Estimated by a model fitted to DFT

Formula & Space group & Case & Functional & Remark & Result \\
\hline
diamond cubic Si & - & K interstitial immediately neighbouring the Ge_Si substitutional defect & ML-predicted HSE06 & - & stabilization energy of the pair in Ge_Si(0) + K_i(+1) → Ge_Si–K_i(+1) 0.05 eV \\
β-Ga2O3 & C2/m & Mo at a site normally held by Ga immediately neighbouring Mo at a site normally held by Ga & estimated HSE06 & - & fixed-charge binding energy (q = +2) -0.3 eV \\
α-Al2O3 & - & N occupying one O site and interstitial Li side by side & ML-predicted HSE06 & - & association energy for N_O(-1) + Li_i(-1) → N_O–Li_i(-2) 0.03 eV \\
4H-SiC & - & interstitial Cu atom directly beside C substituting for Si & surrogate HSE06 & shallow levels aren't counted & ε(0/-1) above the valence band maximum 2.71 eV \\
Hf0.5Zr0.5O2 in hafnia's polar orthorhombic form, with Hf and Zr in alternate (001) planes & - & Cu(i) in charge state +1 & ML-r2SCAN & - & hopping barrier for long-range diffusion 1.17 eV \\
diamond & - & Be on C's site next to interstitial Na & surrogate HSE06 & - & binding energy for all-neutral constituents 6.55 eV \\
InGaZnO4 & P2/m & complex of Fe substituting for Ga and the Mg-on-Zn substitution at nearest-neighbour separation, an ordered alloy & estimated HSE06 & shallow levels aren't counted & transition level above valence band (0/-1) 2.74 eV \\
polar orthorhombic HfO2 & - & mobile interstitial N in the +1 charge state & ML-estimated HSE06 & - & activation energy for migration 1.46 eV \\